Machine-learning estimates for materials that may not exist

melt-quenched amorphous Ti₀.₃₁H₀.₂₆N₀.₂₆C₀.₁₇ (ρ = 2.002 g/cm³) | ML-r²SCAN (remark: a learned potential made the glass) | static relative permittivity 16.9
monoclinic BiBO₃ (P2₁/c) | ML-r²SCAN | ΔH_f -1.98 eV atom⁻¹
W(110) coating on Ca-terminated CaTiO₃(010) | ML-r2SCAN+rVV10 with HSE06 band edges | n-type Schottky barrier height 0.26 eV
orthorhombic LuCu₆In₆ (Immm), (011) surface | ML-r²SCAN | r²SCAN ΔE_ads(N) -0.17 eV